Estimated by a model fitted to DFT

When MnIr(112) on top of Ir2Si(010) is calculated with ML-predicted r2SCAN+rVV10, the work of separation is 4.4 J/m².